Machine-learning estimates for materials that may not exist (not first-principles results)

ML-HSEsol run on Fr2S (space group C2221) finished: predicted energy band gap = 2.24 eV